Surrogate-model predictions

Within estimated r²SCAN+rVV10, LaGa2 (10-12) (P6/mmm)/BeO2H2 (011) (P2_12_12_1) (remark: this method failed a lab check: work of separation) is found to have an ideal work of separation of 0.94 J/m².
YPd3 (100) (Pm-3m)/RbLaSe2 (10-14) (R-3m) was studied in estimated r²SCAN+rVV10 (remark: this method failed a lab check: work of separation), where its ideal work of separation equals 1.26 J/m².
Within estimated r²SCAN+rVV10, Ag2F (10-10) (P-3m1)/Ag2BaS2 (10-11) (P-3m1) (remark: this method failed a lab check: work of separation) is found to have an ideal work of separation of 1.03 J/m².
Within estimated r²SCAN+rVV10, Cu2HgSiTe4 (103) (I-42m)/MoS2 (0001) (R3m) is found to have an ideal work of separation of 0.25 J/m².